Machine-learning estimates, not calculations

compound & functional & remark & interface separation energy [J m⁻²] \\
\hline
Fm-3m LaN (100)/P-4m2 AlInP2 (112) [zincblende (110)] junction & ML-estimated r2SCAN+rVV10 & - & 0.72 \\
R-3m BaNiF6 (10-10)/P2/c InTaO4 (010) junction & ML-estimated r2SCAN+rVV10 & - & 0.63 \\
I4/mcm Fe2B (001)/Pnnm RuP2 (010) junction & ML-estimated r2SCAN+rVV10 & this method failed a lab check: work of separation & 3.54 \\
P-3m1 Sm2O2S (01-11)/I4/m CsAgO (110) junction & ML-estimated r2SCAN+rVV10 & - & 0.61 \\
I41md TaP(101) on P63/mcm Hf5Si3(10-11) & ML-estimated r2SCAN+rVV10 & - & 3.23 \\
P63/mmc Ti (0001)/P212121 GeF2 (101) junction & ML-estimated r2SCAN+rVV10 & this method failed a lab check: work of separation & 3.43 \\
Pm-3m MgAg (110)/I4/mcm Mo5Si3 (101) junction & ML-estimated r2SCAN+rVV10 & - & 2.45 \\
R-3 YI3 (0001)/R-3m GeSb2Te4 (0001) junction & ML-estimated r2SCAN+rVV10 & - & 0.23 \\